Predictions of a model fitted to DFT for possibly hypothetical materials (not first-principles results).

Ra$_2$CaLa$_3$Te$_3$AsP$_2$ (space group P$\bar{1}$) was studied in ML-r²SCAN+rVV10, where its electron band mass equals 0.39 m₀.
Within ML-r²SCAN, without spin-orbit coupling, over all directions, Sr$_3$V$_2$O$_2$S$_6$ (space group C2/m) is found to have an electron band mass of 2.74 m₀.
Within ML-DFT-r2SCAN, CuGa5Se8 (space group P-42m) is found to have an electron band mass of 0.157 m₀.
Within ML-DFT-r2SCAN, Sr2YGaS5 (space group Cmc21) is found to have an electron band mass of 0.42 m₀.
CsK2YNb2O8 (space group P-3) was studied in ML-DFT-r2SCAN, where its electron band mass equals 1.08 m₀.
Within ML-DFT-r2SCAN, SrCa$_2$As$_6$PtO$_{17}$ (space group P2) is found to have an electron band mass of 3.0 m₀.
Within ML-r²SCAN+rVV10, CsAlScSe3 (space group Cmcm) is found to have an electron band mass of 0.97 m₀.
Within ML-r²SCAN+rVV10, KRb₃NbTe₈ (space group I4̄2m) is found to have an electron band mass of 1.04 m₀.